Estimates for ideal, clean interfaces

formula & theory & remark & ideal work of separation [J/m^2] \\
\hline
P3̄m1 Mg₃Nb₆O₁₁(112̄0) deposited on Cmcm CaPtO₃(110) & surrogate r²SCAN+rVV10 & - & 3.9 \\
Cmc21 Ag2GeS3(110) on Fm-3m CsF(100) & surrogate r²SCAN+rVV10 & - & 0.3 \\
P63/mmc Pt2B(0001) on I4/m Hf5Te4(100) & surrogate r²SCAN+rVV10 & - & 1.9 \\
Fm3̄m Au(100) deposited on Fddd TiSi₂(111) & surrogate r²SCAN+rVV10 & - & 2.4 \\
Pm3̄m ScPt₃(111) deposited on Fm3̄m Al(110) & surrogate r²SCAN+rVV10 & - & 3.5 \\
Pm-3m TiTc(110) on I4/mmm La2BiO2(101) & surrogate r²SCAN+rVV10 & - & 2 \\
Ibam Ti6Ge5(110) on P6422 TaSi2(10-11) & surrogate r²SCAN+rVV10 & - & 3.4 \\
P63/mmc RhTe(10-10) on Pm-3m TiRu(110) & surrogate r²SCAN+rVV10 & - & 2.9 \\
Hf(0001) on top of C-ended W₂C(110) (ζ-Fe2N structure) & surrogate r²SCAN+rVV10 & this method has passed no lab check, and failed one on pairs that react & 4.8 \\
P6/mmm TaB₂(0001) deposited on P2/c ScNbO₄(010) & surrogate r²SCAN+rVV10 & this method failed a lab check: work of separation & 2 \\
F4̄3m NiMnSb(110) deposited on P4₂/mnm MgF₂(110) & surrogate r²SCAN+rVV10 & this method failed a lab check: work of separation & 0.5 \\
Im3̄m Mo(110) deposited on I4/mmm WSi₂(101) & surrogate r²SCAN+rVV10 & - & 4.3 \\